Estimated by a model fitted to DFT

Q: What does ML-predicted r²SCAN+rVV10 give for hexagonal VP(10-10) with a cubic YSe(100) overlayer?
A: The work of separation per unit area is 1.7 J m-2.

Q: What does ML-predicted r²SCAN+rVV10 give for tetragonal Ta₂B(101) with an orthorhombic SrRuO₃(100) overlayer?
A: The work of separation per unit area is 4.1 J m-2.

Task: estimate the ML-predicted r²SCAN+rVV10 result for hexagonal Re(10-10) with a monoclinic Pt₆Si₅(001) overlayer.
Answer: work of separation per unit area 4.6 J m-2

Q: What does ML-predicted r²SCAN+rVV10 give for tetragonal CdZnTe₂(100) [zincblende (110)] with a cubic TaC(100) overlayer (remark: this method failed a lab check: work of separation)?
A: The work of separation per unit area is 0.6 J m-2.

Task: estimate the ML-predicted r²SCAN+rVV10 result for orthorhombic Gd₃NbO₇(010) with a monoclinic TaSb₂(001) overlayer (remark: this method failed a lab check: work of separation).
Answer: work of separation per unit area 1.4 J m-2

Task: estimate the ML-predicted r²SCAN+rVV10 result for orthorhombic Sr₃As₄(110) with a cubic MgAg(100) overlayer (remark: this method failed a lab check: work of separation).
Answer: work of separation per unit area 1.1 J m-2

Task: estimate the ML-predicted r²SCAN+rVV10 result for orthorhombic LiC(101) with a cubic Ca(100) overlayer (remark: this method failed a lab check: work of separation).
Answer: work of separation per unit area 1 J m-2

Q: What does ML-predicted r²SCAN+rVV10 give for Cd(0001) on TiSi(110) (FeB structure) (remark: this method has passed no lab check, and failed one on pairs that react)?
A: The interface separation energy is 1.4 J m-2.

Q: What does ML-predicted r²SCAN+rVV10 give for cubic ZnS(100) with an orthorhombic MoO₃(100) overlayer?
A: The work of separation per unit area is 0.6 J m-2.

Task: estimate the ML-predicted r²SCAN+rVV10 result for P4/mbm Hf3Ge2(100) on P6/mmm YSi2(10-11).
Answer: work of separation per unit area 2.6 J m-2

Q: What does ML-predicted r²SCAN+rVV10 give for cubic MgRh₂O₄(100) with a cubic CsF(100) overlayer?
A: The work of separation per unit area is 1.1 J m-2.

Task: estimate the ML-predicted r²SCAN+rVV10 result for tetragonal PbTiO₃(100) with a cubic ZrRh₃(110) overlayer (remark: this method failed a lab check: work of separation).
Answer: work of separation per unit area 2.3 J m-2